Provenance: each value below was estimated by a machine-learned model emulating the named method, and none was calculated or measured. Some random noise has been added.

Based on surrogate r2SCAN+rVV10, the separation energy per unit area (after relaxation, impurity kept on the side that minimizes the energy) for an interface holding 10.7 H atoms per square nanometre between Nb(110) and lithium niobate-type LiTaO3(10-10) (remark: this method failed a lab check: a work of adhesion's change between two substrates) is estimated at 1.2 J/m2.
In the surrogate HSE06 description of SiGe with the Hf_Ge substitutional defect sitting right next to Nb substituting for Si (remark: all defects neutral), the binding energy is about 2.6 eV.
For one S atom in an interstitial position directly beside a single Mn interstitial in hafnon, HfSiO4, we find the surrogate HSE06 pair binding strength (energy by which the neutral pair lies below its separate neutral constituents) to be 3.89 eV.
Here the segregation energy for Ge at a site normally held by Si at the interface of Si(111) with an overlayer of Zr5Si3 (remark: an idealized interface) is given by surrogate r2SCAN as about -0.10 eV.
